Estimated by a model fitted to DFT

Task: estimate the surrogate r2SCAN+rVV10 result for As(0001) deposited on NbGa₃(001).
Answer: work of interfacial separation 1.22 J m-2

Q: What does surrogate r2SCAN+rVV10 give for RbH(110) deposited on InGaN₂(100) [wurtzite (11-20)]?
A: The work of interfacial separation is 1.2 J m-2.

Q: What does surrogate r2SCAN+rVV10 give for IrO₂(100) deposited on bcc W(111)?
A: The work of interfacial separation is 4.38 J m-2.

Q: What does surrogate r2SCAN+rVV10 give for Pm-3m SrZrO3(100) on P-3m1 Ba5Nb4O15(0001)?
A: The work of interfacial separation is 0.93 J m-2.